Estimated by a model fitted to DFT

Task: estimate the ML-estimated HSE06 result for a nearest-neighbor pair of F in place of one C atom and Cl in place of one C atom in 4H-SiC [P63mc].
Answer: neutral binding energy 1.91 eV